DyGa₃(BO₃)₄ (R32, no. 155); ML-HSE06; clamped-ion dielectric permittivity ε(∞) 3.21
1L PtS₂/TiC(100); ML-r²SCAN+rVV10; work of separation without relaxation 0.69 J/m²
Fm-3m YH2(111) on P212121 Ag2GeO3(001); ML-r²SCAN+rVV10 (remark: this method failed a lab check); work of separation W_sep 2.88 J/m²
NaLa(CN2)2 (I422); ML-HSE06; clamped-ion dielectric permittivity ε(∞) 3.70
AgHgCrGa3 (P3m1); ML-r²SCAN+rVV10; estimated E_g 0.00 eV
face-centered cubic elemental barium, isolated Zr impurity; ML-r2SCAN; solution energy relative to the elemental solute 1.37 eV
amorphous As22Ge23Se55; ML-r²SCAN+rVV10 (remark: a learned potential made the glass); elastic modulus 18.3 GPa
CsSc₃Te₄ (Cmcm, no. 63), neutral missing Te atom, Te-rich; ML-r2SCAN; E_form 3.70 eV
film of Co₂MnSi(110) [Fm3̄m] on CaO(100) [Fm3̄m]; ML-r²SCAN+rVV10 with HSE06 band edges (remark: this method failed a lab check); Schottky barrier height for electrons 2.56 eV
NiPdCu (I4mm, no. 107); ML-r2SCAN; estimated E_g 0.00 eV
YAuAl₄Si₂ (R3̄m, no. 166); ML-r2SCAN; ω_p 4.03 eV
Li₃TiS₂ (Ia3̄, no. 206); ML-r2SCAN; bulk elastic modulus 50.6 GPa
MgSe₁₋ₓTeₓ (x = 0.8125)/InSb heterojunction on a (001) Zn₀.₁₂₅Cd₀.₈₇₅Te substrate; ML-HSE06 + SOC (remark: this method failed a lab check); barrier height for electrons going from MgSe₀.₁₈₇₅Te₀.₈₁₂₅ to InSb -1.13 eV
amorphous Ge15Si9In4Te72; an ML model of a learned potential; specific mass 5.11 g/cm^3
Ti₁₃W₂O₃₂ (C2, no. 5); ML-r²SCAN, quasi-harmonic to first order; average linear CTE at 300 K (r2SCAN) 5.9 ppm/°C
Cu₆MnWSe₈ (F4̄3m, no. 216); ML-HSE06; estimated E_g 0.00 eV
film of Ag₂F(101̄0) [P3̄m1] on CdS(110) [F4̄3m]; ML-r²SCAN+rVV10 with HSE06 band edges (remark: this method failed a lab check); Schottky barrier height for electrons 0.63 eV
non-crystalline Se₂₁Te₅₅Ti₂₄; ML-r²SCAN+rVV10 (remark: a learned potential made the glass); elastic modulus 25.8 GPa
BaAgTeF (P4/nmm, no. 129), neutral missing Ba atom, Ba-rich; ML-r2SCAN; E_form 6.11 eV
a-B₁₂Co₂₃Fe₅₆P₉; ML-r2SCAN (remark: a learned potential made the glass; the modulus is about 15% above a fully relaxed glass's); elastic modulus 161 GPa
LaAg2As2 (I4/mmm), neutral As vacancy, As-rich; ML-r2SCAN; E_form 0.66 eV
Ni(111) on BeO(10−10) (wurtzite structure); ML-r²SCAN+rVV10 with HSE06 band edges; Schottky barrier height for electrons 5.39 eV
P42/mmc PtS(100) on I-42d CuGaSe2(101); ML-r²SCAN+rVV10 with HSE06 band edges; barrier height for holes going from PtS to CuGaSe₂ 0.08 eV
RbPd5As3 (Cmcm); ML-r2SCAN; ρ(300 K) 79 μΩ-cm